Machine-learning estimates, not calculations

| crystal | space group | system | method | remark | result |
|---|---|---|---|---|---|
| 3C-SiC | - | +1 state of the Fe interstitial | ML-estimated r2SCAN | - | migration barrier 2.5 eV |
| monoclinic Ga2O3 | - | Y-on-Ga substitution in the first coordination shell of an extra Be atom between lattice sites | surrogate HSE06 | - | fixed-charge binding energy for Y_Ga(0) + Be_i(0) → Y_Ga–Be_i(0) 0.21 eV |
| B4 ZnO | - | first-neighbour pair formed by Se at a site normally held by O and a vacant O site | surrogate HSE06 | - | binding energy (positive if they attract) (between neutral defects) 0.29 eV |
| quartz-type GeO2 | - | complex of chlorine replacing an oxygen atom and sulfur on the oxygen site | ML-estimated HSE06 | - | charge-neutral pair binding energy 0.28 eV |
| wurtzite AlN | - | 1NN complex of Be at an interstitial site with substitutional Br on the N site | estimated HSE06 | shallow levels aren't counted | energy of the +2/0 transition above the valence band top 4.33 eV |
| SrTiO3 | I4/mcm | Ni migration by the interstitial mechanism, tetragonal, charge +2 | ML-r2SCAN | - | diffusion barrier 1.42 eV |
| cubic diamond (C) | - | first-neighbour pair formed by Cu at an interstitial site and F at an interstitial site | surrogate HSE06 | - | binding energy (Fermi level at the valence band's top) 1.68 eV |
| zinc-blende GaSb | - | interstitial W carrying total charge 0 | ML-estimated r2SCAN | - | kinetic barrier to long-range diffusion 1.21 eV |
| rhombohedral LaAlO3 | - | complex of Fe in place of one La atom and interstitial K | ML-predicted HSE06 | - | complex binding energy, Fe_La(0) + K_i(+1) → Fe_La–K_i(+1) 0.54 eV |
| bulk hexagonal BN | - | La_B-Na_i pair | ML-predicted HSE06 | - | charge-neutral pair binding energy 2.08 eV |
| α-quartz SiO2 | - | nearest-neighbour pair of O at an interstitial site and the P_O substitutional defect | surrogate HSE06 | - | neutral-state association energy 4.23 eV |
| alpha-Al2O3 | - | Re replacing an Al atom beside a Re_Al substitution | estimated HSE06 | shallow levels aren't counted | ε(+1/0) − E_V 4.43 eV |
| wurtzite GaN | - | K in place of one Ga atom next to a Se atom occupying a N site | surrogate HSE06 | - | equilibrium binding energy at the valence band's top 0.32 eV |
| monoclinic HfO2 | P21/c | interstitial N atom next to an empty Hf lattice site | ML-estimated HSE06 | shallow levels aren't counted | transition level above valence band (+1/-1) 1.95 eV |
| molybdenite (MoS2) | P63/mmc | nearest-neighbor pair of an extra, interstitial H atom and an Al_Mo substitution | surrogate HSE06 | - | complex binding energy with E_F at the conduction band's bottom 0.81 eV |
| β-Si3N4 | - | In on Si's site next to interstitial Na | ML-HSE06 | - | energy released by the reaction In_Si(-1) + Na_i(-1) → In_Si–Na_i(-2) 0.26 eV |
| 2H-WS2 | P63/mmc | hafnium substituting for tungsten next to tantalum in place of one tungsten atom | ML-estimated HSE06 | shallow levels aren't counted | -1/-2 level, VBM-referenced 0.68 eV |
| diamond-cubic Ge | - | S at a Ge site paired with interstitial O | estimated HSE06 | - | binding energy of the pair in charge state 0 0.62 eV |
| monoclinic ZrO2 | - | complex of nickel on the zirconium site and tungsten at a zirconium site | ML-predicted HSE06 | - | charge-conserving binding energy for Ni_Zr(-3) + W_Zr(-1) → Ni_Zr–W_Zr(-4) -0.1 eV |
| Y3Al5O12 | - | Cu interstitial in charge state 0, garnet | ML-r2SCAN | - | activation energy for migration 0.31 eV |
| Si2N2O | Cmc21 | nearest-neighbour pair of Re on the Si sublattice and Cl substituting for O | ML-predicted HSE06 | - | binding energy for all-neutral constituents 2.43 eV |
| HfZrO4 | Pc | Be_i interstitial beside a V_Hf vacancy, an ordered alloy | estimated HSE06 | - | binding energy of the complex formed via v_Hf(0) + Be_i(+2) → v_Hf–Be_i(+2) 1.84 eV |
| InGaZnO4 | P2/m | Hf_Ga-Re_Zn pair, an ordered alloy | estimated HSE06 | - | fixed-charge binding energy (q = +3) -0.48 eV |
| wurtzite BeO | - | P_Be–V_Be pair in charge state +1 | ML-r2SCAN | - | migration barrier 2.85 eV |